At the ML-r2SCAN level, RbK3Cu12Se8 (R-3m) shows a modulus of rigidity of 8.2 GPa.
At the ML-r2SCAN+rVV10 level, InSbSe2 (P4/mmm) shows a modulus of rigidity of 21.1 GPa.
According to ML-r2SCAN+rVV10, HfTiTe3 (P21/m) has a modulus of rigidity of 32.1 GPa.
At the ML-r2SCAN+rVV10 level, AlCu4B3P4O4 (Cmcm) shows a modulus of rigidity of 42.1 GPa.
At the ML-r2SCAN+rVV10 level, Cs2Rb2BeAs2 (R-3m) shows a modulus of rigidity of 5.3 GPa.
According to ML-r2SCAN, C14 TbMg2 has a modulus of rigidity of 24.9 GPa.
At the ML-PBEsol level, Hf3TiBe3GaN7 (P3m1) shows a modulus of rigidity of 141 GPa.
According to ML-r2SCAN, La2Ir2Ga (C2/c) has a modulus of rigidity of 27.0 GPa.
At the ML-r2SCAN level, Ca2Cu2BaO2Se2 (I4/mmm) shows a modulus of rigidity of 37.7 GPa.
At the ML-r2SCAN level, Li2Mn2Fe6Co5B20 (I4/mmm) shows a modulus of rigidity of 147 GPa.
According to ML-r2SCAN, MnNb12O11 (I4/mmm) has a modulus of rigidity of 131 GPa.
According to ML-r2SCAN, Y2Ta2GeSi (Imm2) has a modulus of rigidity of 64 GPa.